Estimates, from a fitted model

Rb3GdSc2S6 (P2_1/c) sample notes — ML-estimated static dielectric constant should be 11.6.